Machine-learning estimates, not calculations

zincblende ZnSe (space group F4̄3m), Sb-La pair (SbZn–LaZn); surrogate HSE06 hybrid DFT; Eb (La_{Zn}⁺¹ + Sb_{Zn}⁺¹ ⇌ (La_{Zn}–Sb_{Zn})⁺², energy released on pairing) -0.18 eV
cubic Y₂O₃ (space group Ia3̄), vacancy-In pair (VO–InY); ML-estimated HSE06 hybrid DFT (remark: shallow levels aren't counted); (+1/+2) defect level above the top of the valence band 3.16 eV
wurtzite AlN (space group P63mc), Ge on Al's site next to P on N's site; ML-predicted HSE06 hybrid DFT (remark: shallow levels aren't counted); (-1/+1) defect level above the top of the valence band 4.58 eV
wurtzite GaN, Cu-C pair (CuGa–CN); ML-estimated HSE06 hybrid DFT; Eb (neutral defects, energy released on pairing) 1.07 eV